Predictions of a model fitted to DFT for materials that may not exist (not first-principles results)

[ML-r²SCAN] AlCuMg₂Te₄ in I-42m, no. 121 (remark: without LO-TO splitting): top zone-centre optical mode = 316 1/cm